Estimates, from a fitted model

# ML-estimated thermal conductivity [W/m·K]; ML-estimated Debye temperature [K]; ML-estimated highest optical phonon frequency [cm-1]; ML-estimated bulk modulus [gigapascals]; ML-estimated ΔH_f [eV/atom]
GaSiTe3, 1.1 180 504 32.9 -0.30
MnB6O10, 9 860 1367 186 -2.7
K3InI6, 0.44 110 177 10.8 -1.3
FeSe0.87S0.13, 2.9 220 327 38.5 -0.39
HMo2O8Y, 2.9 370 1478 93 -2.4
Ti0.908Nb0.2Pd0.1338Al0.7582, 15 460 370 124 -0.46
Y2Cr0.21Ga0.79SbO7, 2.2 540 808 190 -2.9
Ba2OSe, 2.2 190 331 47.5 -2.6
Cs5Ho2Sn2I6Cl9, 0.30 130 245 16.3 -1.8
Rb3HTe2O8, 1.3 240 1428 36.0 -1.5
ZnSnP0.16As1.84, 3.0 290 318 63 -0.25
AuP2, 2.7 280 485 94 -0.13
filled skutterudite BaFe4P12, 9 640 500 143 -0.55
TiMnP, 11 570 451 164 -1.0
CaGd3Fe5O13, 3.4 510 692 173 -2.6
CoZr2O5, 3.5 510 744 162 -3.1
CdH4TeO6, 1.7 340 2495 50 -1.2
KGeAs, 2.2 260 265 35.7 -0.41
Li2Ni2Si8O19, 3.3 560 1189 86 -2.8
Sc3Ta9Al3GeS20, 2.2 330 484 108 -1.4
PrAlS3, 1.4 350 445 83 -1.9
BaHf0.85Ru0.15O3, 3.8 460 748 162 -3.5
Li8HfO6, 4.4 650 666 90 -2.5
MnSb4Se7, 1.0 180 225 32.8 -0.34